Machine-learning estimates, not calculations

| Formula | Theory | Remark | W_sep [J/m²] |
|---|---|---|---|
| Pd4Se(100) on BaAg5(0001) | ML-estimated r2SCAN+rVV10 | - | 2.88 |
| GeSb2Te4(0001) on HfS3(001) | ML-estimated r2SCAN+rVV10 | - | 0.29 |
| NiAl(110) on top of ZnTiO3(0001) | ML-estimated r2SCAN+rVV10 | this method failed a lab check: a work of adhesion's change between two substrates | 1.21 |
| Pnma BaCu2S2(100) on Pm-3m BaSnO3(100) | ML-estimated r2SCAN+rVV10 | - | 1.49 |
| Cu2GeTe3(010) on LaGa2(10-11) | ML-estimated r2SCAN+rVV10 | - | 1.32 |
| Pt(001) on TiC(001) (rock salt structure) | ML-estimated r2SCAN+rVV10 | this method has passed no lab check, and failed one on pairs that react | 3.38 |
| Hf5Te4(110) on VNi3(001) | ML-estimated r2SCAN+rVV10 | - | 2.52 |
| TiB(101) on Zr2InN(0001) | ML-estimated r2SCAN+rVV10 | - | 4.21 |
| I4/mcm V5Si3(101) on Pm-3m PrCd(111) | ML-estimated r2SCAN+rVV10 | - | 2.86 |
| SrSnO3(001) on CoCr2O4(110) | ML-estimated r2SCAN+rVV10 | - | 2.95 |
| hexagonal C(0001) on In2Ge2O7(010) | ML-estimated r2SCAN+rVV10 | this method failed a lab check: work of separation | 0.34 |
| Ti3InN(111) on NaBr(110) | ML-estimated r2SCAN+rVV10 | this method failed a lab check: work of separation | 0.66 |